Machine-learning estimates, not calculations

{"compound": "rhombohedral KLaO2(0001)/cubic SrF2(111)", "method": "ML-estimated r2SCAN+rVV10", "ideal work of separation (W_sep) [J m⁻²]": 0.16}
{"compound": "hexagonal PdTe(10-10)/orthorhombic ScGe2(010)", "method": "ML-estimated r2SCAN+rVV10", "ideal work of separation (W_sep) [J m⁻²]": 1.56}
{"compound": "hexagonal BaAg5(0001)/trigonal TiTe2(0001)", "method": "ML-estimated r2SCAN+rVV10", "ideal work of separation (W_sep) [J m⁻²]": 1.04}
{"compound": "monoclinic Te2O5(100)/cubic CdTe(111)A", "method": "ML-estimated r2SCAN+rVV10", "ideal work of separation (W_sep) [J m⁻²]": 1}
{"compound": "P-6m2 ZrTe(10-11) on R-3 BaSnF6(01-12)", "method": "ML-estimated r2SCAN+rVV10", "remark": "this method failed a lab check: work of separation", "ideal work of separation (W_sep) [J m⁻²]": 2.08}
{"compound": "orthorhombic CaAg(010)/tetragonal TeO2(100)", "method": "ML-estimated r2SCAN+rVV10", "remark": "this method failed a lab check: work of separation", "ideal work of separation (W_sep) [J m⁻²]": 2.71}
{"compound": "trigonal GeO2(10-10)/cubic BeSe(110)", "method": "ML-estimated r2SCAN+rVV10", "ideal work of separation (W_sep) [J m⁻²]": 1.83}
{"compound": "β′-NbRu(101)/half-Heusler TaRuSb(110)", "method": "ML-estimated r2SCAN+rVV10", "remark": "this method failed a lab check: work of separation", "ideal work of separation (W_sep) [J m⁻²]": 4.02}
{"compound": "tetragonal Ca4As2O(001)/MoSi2-type OsAl2(001)", "method": "ML-estimated r2SCAN+rVV10", "ideal work of separation (W_sep) [J m⁻²]": 1.06}
{"compound": "hexagonal TaB2(10-11)/cubic PbS(100)", "method": "ML-estimated r2SCAN+rVV10", "remark": "this method failed a lab check: work of separation", "ideal work of separation (W_sep) [J m⁻²]": 1.25}
{"compound": "C49 ZrSi2(010)/tetragonal Zr2Ni(110)", "method": "ML-estimated r2SCAN+rVV10", "ideal work of separation (W_sep) [J m⁻²]": 4.46}
{"compound": "monoclinic YTaO4(001)/rhombohedral Al2O3(11-23)", "method": "ML-estimated r2SCAN+rVV10", "ideal work of separation (W_sep) [J m⁻²]": 1.57}